{"formula": "aluminum nitride (11-20)/cubic cadmium sulfide (100) interface", "xc": "ML-r²SCAN+rVV10", "remark": "this method failed a lab check", "work of separation [J/m²]": 1.20}
{"formula": "platinum(100)/RbTmS2(10-14) interface", "xc": "ML-r²SCAN+rVV10", "remark": "this method failed a lab check", "work of separation [J/m²]": 1.75}